formula, symmetry, method, result
Mg3Si, #166, ML-r2SCAN, elastic constant C12 36 GPa
NbIr3 (111) [Pm-3m] covered by titanium aluminum carbide 312 (0001) [P63/mmc], -, ML-r2SCAN+rVV10, contact potential difference Φ(Ti3AlC2) − Φ(NbIr3) -0.64 eV